{"formula": "MgMnSi₂O₆", "sg": "P2₁/c", "case": "(0 1 0)-oriented surface", "xc": "ML-r²SCAN", "ionization potential [eV]": 5.54}